Estimated by a model fitted to DFT

rutile SnO2 (P42/mnm), N on O's site next to Si on Sn's site / ML-predicted HSE (remark: shallow levels aren't counted) / transition level above valence band (0/-1): 2.73 eV
ZnSe (F-43m), Ni migration by the interstitial mechanism, zinc-blende, charge +2 / estimated r²SCAN / migration barrier: 0.53 eV
zircon (ZrSiO₄), Ta substituting for Zr neighboring Mn substituting for Zr / ML-estimated HSE / binding energy (positive if they attract) (Mn_Zr(-1) + Ta_Zr(+1) → Mn_Zr–Ta_Zr(0)): 0.43 eV
monoclinic HfO2 (P21/c), P on Hf's site next to interstitial Fe / ML-HSE / binding energy (positive if they attract) (P_Hf(+1) + Fe_i(0) → P_Hf–Fe_i(+1)): 1.24 eV
indium gallium zinc oxide (InGaZnO₄) (P2/m, #10), Sc substituting for In neighboring As substituting for Ga, ordered alloy / ML-predicted HSE / binding energy (positive if they attract) (between neutral defects): 0.06 eV
4H-SiC, C self-interstitial neighboring Ti substituting for C / surrogate HSE (remark: shallow levels aren't counted) / transition level above valence band (+2/+1): 1.33 eV
alpha-Al₂O₃ (R-3c, #167), Lu substituting for Al neighboring Cl substituting for O / ML-predicted HSE / binding energy (positive if they attract) (Cl_O(+1) + Lu_Al(+1) → Cl_O–Lu_Al(+2)): 0.22 eV
BN (P63/mmc), Cl migration by the vacancy mechanism, hexagonal, on N's site, paired with a vacancy of N, charge +3 / ML-r²SCAN / migration barrier: 5.28 eV
wurtzite GaN (P6₃mc, #186), S substituting for N neighboring Mo substituting for Ga / ML-estimated HSE / binding energy (positive if they attract) (Mo_Ga(0) + S_N(+1) → Mo_Ga–S_N(+1)): 0.37 eV
beta-Ga₂O₃ (C2/m, #12), Na at an interstitial site neighboring Mg substituting for Ga / surrogate HSE / binding energy (positive if they attract) (Fermi level at the conduction band's bottom): 0.62 eV
zincblende InP, Mn diffusing interstitially, 3+ charge state / estimated r²SCAN / migration barrier: 1.18 eV
monoclinic ZrO₂ (P2₁/c, #14), Te substituting for O neighboring Li substituting for Zr / estimated HSE / binding energy (positive if they attract) (Li_Zr(-1) + Te_O(+4) → Li_Zr–Te_O(+3)): 5.53 eV